Crystal; Symmetry; System; Theory; Remark; Result
a-Si28Te25Se47 (at.%); -; -; ML-r2SCAN+rVV10; a learned potential made the glass; Young's modulus 12.8 GPa
(20-1)-oriented Hf2SrAs surface; C2/m, #12; -; ML-DFT (r2SCAN); -; surface energy 0.78 J/m²
GeSi2P4; C2/m, #12; -; ML-r2SCAN+rVV10; -; energy of formation -0.07 eV per atom
junction between LaScO3 and Sr0.5Pb0.5HfO3, pseudomorphic on BiScO3(001); -; -; an ML model of a dielectric-dependent hybrid with spin–orbit coupling; this method failed a lab check; hole barrier from the first layer into the second -0.78 eV
VB2(10-11)/BiTi8O7(010); -; -; ML-r2SCAN+rVV10; this method failed a lab check; work of separation 2.35 J/m²
R-3 CrCl3(0001) on F-43m InP(110); -; -; ML-r2SCAN+rVV10 with HSE06 band edges; -; valence offset (film less substrate) -2.80 eV
bilayer GaGeTe; -; -; ML-r2SCAN+rVV10; this method failed a lab check; work of separation 0.251 J/m²
La2PtCuAs2O2; P-4m2; (112) surface; ML-DFT (r2SCAN); -; surface energy 0.79 J/m²
AgGe2V3O9; P6_3/mmc, #194; -; ML-r2SCAN+U, with HSE06's ε∞; -; static permittivity 11.6
ordered GaSb0.125P0.875; F-43m, #216; -; ML-DFT (r2SCAN); -; mean lattice thermal conductivity with one isotope of each element at 300 K by the Boltzmann equation in r2SCAN 44 W/(m K)
junction between LaScO3 and BaTiO3, pseudomorphic on KNbO3(001); -; -; an ML model of a dielectric-dependent hybrid with spin–orbit coupling; this method failed a lab check; hole barrier from the first layer into the second -0.25 eV
(010)-oriented ScS2 surface; Pnma, #62; from the bulk band edges; ML-hybrid DFT (HSE06); -; ionization potential 6.21 eV
ZnHfF6; P2_1/c, #14; -; ML-DFT (r2SCAN); -; mean electron mass 0.60 electron masses
YIn3I6; P21/c; neutral I vacancy, I-rich; ML-r2SCAN+rVV10; -; defect formation energy 2.74 eV
Be3SeTe2; Imm2, #44; -; ML-hybrid DFT (HSE06); -; predicted band gap 2.67 eV
amorphous Y42Al43Ta9Si6 oxide; -; -; ML-hybrid DFT (HSE06); a learned potential made the glass; predicted gap with tail states 5.27 eV
P4/mmm MnIr(110) on R32 Ni3Se2(10-11); -; -; ML-r2SCAN+rVV10; this method failed a lab check; work of separation 2.61 J/m²
(001)-oriented FeZr2(PO4)3 surface; Pbcn, #60; -; ML-r2SCAN+U+rVV10; -; surface energy 0.90 J/m²
TaNi3 on Si(001), with segregated Cl; -; -; ML-r2SCAN with HSE06 band edges; this method failed a lab check; electron barrier 0.51 eV
TiNi3 on GaAs(110); -; -; ML-DFT (r2SCAN); -; interface energy 1.14 J/m²
Ca3SnS4; P4/mmm, #123; -; ML-r2SCAN+rVV10; -; hole mass 0.120 m_e
KAuSe; Cmcm, #63; -; ML-r2SCAN+rVV10; without LO-TO splitting; top optical phonon 233 cm⁻¹
Cs10Ba2Au3I11; P1, #1; -; ML-r2SCAN+rVV10; -; mean electron mass 1.23 electron masses
(103)-oriented Sr2Cu2Ag surface; Immm, #71; -; ML-DFT (r2SCAN); -; work function 2.74 eV